Estimates, from a fitted model

For each compound: ML-estimated formation enthalpy [eV atom⁻¹]; ML-estimated highest phonon frequency [wavenumbers]; ML-estimated thermal conductivity [W m⁻¹ K⁻¹]; ML-estimated volume modulus [GPa]; ML-estimated Young's modulus [gigapascals]
SbRhO: -1.1 463 9 170 216
SiTe: -0.15 359 3.9 32 48.8
Cs8GeS6: -1.3 339 0.49 17 17.9
GaGdCa3O6: -3.2 680 2.2 120 153
HfIn1.6Ga1.4: -0.34 200 36 90 143
MnTaO4: -2.7 843 3.4 170 197
Be3As2 (Ia-3): -0.28 619 18 90 144
NbO8: -0.9 1337 2.5 15 30.2
Ga8Co4Eu: -0.39 306 12 110 153
Co2S3O19.5525Se0.1975H15.5: -1.2 3447 1.8 32 43.8
Ga4SrTeH6S13: -0.63 1621 1.0 22 32.0
cubic Ta0.9V0.1C0.93 (No. 225): -0.72 705 27 340 506
MnFeSi2O6: -2.6 1050 3.3 110 134
Cd3Mn3Ca4Se3O19: -2.0 839 1.8 90 97
V3Cu (Pm-3n): -0.01 312 10 180 207
AlRhNi2: -0.49 310 44 190 205
Sr3N2: -0.70 426 2.4 61 69
Y2CaS4: -2.4 339 2.4 69 80
NiLi: -0.05 454 100 79 90
CPI: 0.63 1563 4.4 9 13.8
CoGa2: -0.26 286 35 130 180
MgTm2O6: -3.0 820 4.3 140 176
Au2BiI3Cl6: -0.47 318 0.42 15 15.4
orthorhombic FeNd3O6 (No. 36): -3.2 647 3.0 140 146